Learned estimates of DFT results for real and hypothetical materials (not calculations):

According to ML-r2SCAN with hybrid band edges, a-Y₀.₉Ge₀.₁O₁.₅₅ deposited on GaN (remark: a learned potential made the glass; this method failed a lab check) has a ΔE_c (barrier for electrons) of 1.4 eV. According to ML-HSE06 hybrid DFT, orthorhombic PaNb₂TeMo₃ [Ama2, No. 40] has a predicted band gap E_g of 0.0 eV. At the ML-HSE06 with spin–orbit coupling level, In0.1875Al0.3125Ga0.5As/In0.3125Ga0.6875As0.9375P0.0625 on InP(001) (remark: this method failed a lab check) shows a valence-band offset (In₀.₁₈₇₅Al₀.₃₁₂₅Ga₀.₅As minus In₀.₃₁₂₅Ga₀.₆₈₇₅As₀.₉₃₇₅P₀.₀₆₂₅) of -0.1 eV. At the ML-r2SCAN meta-GGA level, tetragonal GaSbO₄ [I4₁md, No. 109] (temperature: 300) shows a Tr(κ_L)/3 of the isotopically pure material at 300 K (BTE, r2SCAN functional) of 25 W/mK. At the ML-r2SCAN on a learned potential's paths level, B migration by the vacancy mechanism in RhB [Cmcm] (path: the easiest) shows a migration energy ΔE_m of 1.0 eV. According to ML-r2SCAN meta-GGA, ZrO(SO3) [Pnma] has an ion-clamped dielectric constant of 3.7. According to an ML model of a dielectric-dependent hybrid with spin–orbit coupling, PbTiO3/CaTiO3 on SrTiO3(001) (remark: this method failed a lab check) has a valence-band offset (PbTiO₃ minus CaTiO₃) of 1.2 eV. At the ML-HSE06 hybrid DFT level, monoclinic Na₂Li₃Y₁₀V₅O₃₀ [P2₁/c, No. 14] shows an ion-clamped dielectric constant of 3.6. At the ML-BEEF-vdW, on RPBE's structures level, orthorhombic Ba₉LaCoB₂(112) surface [Immm, No. 71] shows an E_ads of CO (BEEF-vdW) of -1.6 eV. At the ML-r2SCAN+U+rVV10 level, triclinic FeAs₂F₁₂ [P1̄, No. 2] shows a CBM effective mass of 1.0 m0. At the ML-r2SCAN meta-GGA level, rhombohedral PrTlCd₃Te₃S₂ [R3̄m, No. 166] shows a compression modulus of 34 GPa. At the ML-r2SCAN meta-GGA level, tetragonal K₂Zn₅Sn₃ [I4/mmm, No. 139] shows a Drude plasma energy ħΩ_p of 3.9 eV. At the ML-RPBE level, tetragonal LiRuAlSi(110) surface [P4mm, No. 99] shows an adsorption energy of OH calculated with the RPBE functional of -1.0 eV. According to ML-HSE06 hybrid DFT, monoclinic Mg₅MnP₄ [Cm, No. 8] has a predicted band gap E_g of 1.7 eV. According to an ML model of the study of adsorption in HSE06 (starting from r2SCAN's structures), orthorhombic ThAuAl₂(010) surface [Cmcm, No. 63] has an E_ads of HCOO (HSE06) of -2.8 eV. At the ML-r2SCAN+U level, triclinic RbEuMnSnO₆ [P1, No. 1] shows an effective mass of a hole (m*_h) of 5 m0. At the ML-r2SCAN meta-GGA level, trigonal Sc₃TiPbN₄(0001) surface [P3m1, No. 156] shows a vacuum work function of 4.4 eV. According to ML-HSE06 hybrid DFT, orthorhombic Mg₂InPN₄ [Pmn2₁, No. 31] has a predicted band gap E_g of 3.2 eV. At the ML-HSE06 on a learned potential's paths level, migration of the Er vacancy in triclinic Er₂HfSn₂As₂O₁₂ [P1̄, No. 2] (ion charge: 3, path: the easiest) shows a migration energy ΔE_m of 2.4 eV. At the ML-r2SCAN meta-GGA level, Ca3Ga4Ge2 [P-62m] shows a predicted band gap E_g of 0.0 eV. According to ML-HSE06 hybrid DFT, rhombohedral NdGaO₃ [R3̄c, No. 167] (remark: 4f levels left out) has a predicted band gap E_g of 5.7 eV. At the ML-r2SCAN meta-GGA level, a BiTi/a-ZrO₂ gate stack (remark: a learned potential made the glass; this method failed a lab check) shows an effective gate work function φ_m,eff of 3.8 eV. At the ML-r2SCAN meta-GGA level, monoclinic Sr₃ZrO₅ [P2₁, No. 4] shows an effective mass of a hole (m*_h) of 6 m0. According to ML-r2SCAN+rVV10 with HSE06 band edges, R-3 MgTiO3(0001) on R-3m SrUO4(01-12) has a valence-band offset (MgTiO₃ minus SrUO₄) of -0.2 eV.